Surrogate-model predictions

When the (Sc_Si–Sc_Si) defect complex in alpha-quartz silica is calculated with estimated HSE06, the binding energy of the complex for Sc_Si′ + Sc_Si′ ⇌ (Sc_Si–Sc_Si)′′ (positive if bound) is -1.17 eV.